Crystal & Symmetry & Method & Mean electron mass [m_e] \\
\hline
triclinic KEuTe₂WO₁₁ & No. 1 & ML-r²SCAN & 13.9 \\
SrMg2As2 & P-3m1 & ML-r²SCAN & 0.39 \\
monoclinic Sr₅Th₃Ti₂O₁₅ & No. 6 & ML-r²SCAN, without spin-orbit coupling, over all directions & 4.2 \\
trigonal LiBaYCl₆ & No. 163 & ML-r²SCAN+rVV10 & 4.3 \\